Estimates, from a fitted model

Columns: ML-estimated average volume per atom [Å³]; ML-estimated shear modulus [GPa]
Ho5AsAu2: 24.6 27.3
CoSiMoRu: 12.73 84
BaNa2Nb2Se11: 27.1 12.8
CeCuSi0.08Al2.92: 19.15 53
Mg6B7Au16 [Fm-3m, cubic]: 14.62 39.7
Ag3P3Au2O12: 13.46 16.7
Pd2MnAu: 15.36 47.9
TbPRh3: 15.51 68
Sr2AuN2F: 18.17 32.0
CeSb3O9: 12.89 72
ErSH4C2O8: 10.62 18.5
CeSnOs: 22.5 45.2
Ba1.2Zn0.8GeS4: 25.7 19.6
KZnGaF6: 13.51 27.6
CsEuO2 [R-3m, rhombohedral]: 19.68 32.8
AlLi3O8P2 [P-1, triclinic]: 10.41 44.0
Tl2H2C4SBr2O2: 18.29 7.0
YSi4Pt4: 15.94 63
Pr3Co29Ge4B10: 11.03 86
Na3As5H24Cl26: 19.06 4.40
CsAgSe: 32.6 10.4
TbIrSi2 [Immm, orthorhombic]: 17.35 66
FeHg(GeN2)2: 12.63 66
GdFe2Au5: 17.26 36.8